Properties predicted by machine learning for known or invented materials (not first-principles results)

crystal  space group  case  theory  remark  result
Pt2Ti3O7  Amm2, no. 38  V_O migration, ion charge: -2, path: the easiest  ML-r²SCAN+U on a learned potential's paths  -  diffusion barrier 1.26 eV
junction between β-Al0.25Ga1.75O3 and β-Al0.75In0.5Ga0.75O3 on β-AlIn0.5Ga0.5O3(001)  -  -  an ML model of a dielectric-dependent hybrid with spin–orbit coupling  this method failed a lab check  conduction band offset Ec(second layer) − Ec(first layer) -0.06 eV
TiH12Se2SN6F12  C2/m, no. 12  -  ML-r²SCAN+rVV10  -  predicted Eg 2.94 eV
AgBiAsO4F  C2/c, no. 15  -  ML-r²SCAN+U  -  mh 4.1 m_e
amorphous Ga52Pt48 oxynitride with 21% N  -  -  ML-r2SCAN  a learned potential made the glass  predicted E_gap (incl. tail states) 2.27 eV
melt-quenched amorphous GaGeAsSe (atomic ratio Ga:Ge:As:Se = 18:16:12:54)  -  -  an ML model of a learned potential  -  density ρ 4.53 g/cm^3
H2NaNbO4  I-4, no. 82  -  ML-r2SCAN  -  mh 9.8 m_e
melt-quenched amorphous GaGeS (atomic ratio Ga:Ge:S = 84:10:6)  -  -  ML-r²SCAN+rVV10  a learned potential made the glass  E-modulus 74 GPa
HgCs2I3Br  Ama2, no. 40  -  ML-r²SCAN+rVV10  -  predicted Eg 2.57 eV
Sc2LuLaO6  C2/m, no. 12  -  ML-r2SCAN  -  ε_inf 4.21
YRbSe2  R-3m, no. 166  -  ML-HSE06  -  predicted Eg 2.81 eV
KCdCl3 (potassium trichlorocadmate)  R-3, no. 148  (0001) facet  ML-r²SCAN+U+rVV10  -  ionization potential 6.92 eV
PtGa5Hf  P2/c, no. 13  diffusion of interstitial Ga, path: the easiest  ML-r²SCAN on a learned potential's paths  -  diffusion barrier 0.33 eV
melt-quenched amorphous GeAsTeSe (atomic ratio Ge:As:Te:Se = 39:3:34:24)  -  -  ML-r²SCAN+D3  a learned potential made the glass  formation energy -0.02 eV/atom
InZn2Y2  Cmmm, no. 65  (201) facet  ML-r2SCAN  -  work function φ 3.65 eV
junction between β-AlGaO3 and β-Al0.5In0.25Ga1.25O3 on β-Al1.25In0.25Ga0.5O3(001)  -  -  an ML model of a dielectric-dependent hybrid with spin–orbit coupling  this method failed a lab check  valence band offset Ev(first layer) − Ev(second layer) -0.20 eV
amorphous Nb91La9 oxide  -  -  ML-r2SCAN  a learned potential made the glass  static dielectric constant ε0 24.1
junction between InAs0.9375Sb0.0625 and Al0.8125Ga0.1875As0.1875Sb0.8125 on GaSb(001)  -  -  ML-HSE06 with spin–orbit coupling  this method failed a lab check  valence band offset Ev(first layer) − Ev(second layer) -0.12 eV
KF(100) covered by InGaAs2(100) [zincblende (110)]  -  -  ML-r²SCAN+rVV10 with HSE06 band edges  -  valence band offset Ev(film) − Ev(substrate) 4.69 eV
IrCo10Ga9Sm2  P-4, no. 81  (110) facet  ML-RPBE  -  E_ads of OH (RPBE) -0.91 eV
melt-quenched amorphous BiSiTeSe (atomic ratio Bi:Si:Te:Se = 15:6:6:73)  -  -  ML-HSE06  a learned potential made the glass  predicted band gap excluding tail states 1.74 eV
ScBiSrTe4  P2/m, no. 10  temperature: 300 K  ML-r²SCAN+rVV10  -  κL (isotopically pure) 2.12 W m⁻¹ K⁻¹
LaTlS2  R-3m, no. 166  -  ML-r²SCAN and r²SCAN+rVV10  -  ε_inf 6.39
a-Fe8CrAs  -  -  ML-r2SCAN  a learned potential made the glass  formation energy 0.11 eV/atom